# A fitted model's guesses

Compound  Method  Remark  Result
LaGaO3/AgNbO3 on NdGaO3(001)  an ML model of a dielectric-dependent hybrid+SOC  this method failed a lab check  CBM of AgNbO3 relative to LaGaO3 -2.73 eV
melt-quenched amorphous Te0.63Se0.34S0.03  ML-r2SCAN+rVV10  a learned potential made the glass  E-modulus 17.4 GPa
IrO2/AlN (10-10) stack  ML-r2SCAN with HSE06 band edges  this method failed a lab check  barrier height Φ_Bn 3.71 eV
crystalline RuPb/a-Al2O3, with 2 O/nm² at the interface  ML-DFT-r2SCAN  a learned potential made the glass; this method failed a lab check  effective work function (EWF) 4.69 eV